tetragonal MoHoSiH in P4/nmm, tetragonal by ML-hybrid DFT (HSE06) (remark: 4f levels left out) -> predicted band gap 0.00 eV
CsCl-type EuSe by ML-DFT (r2SCAN) -> predicted band gap 0.00 eV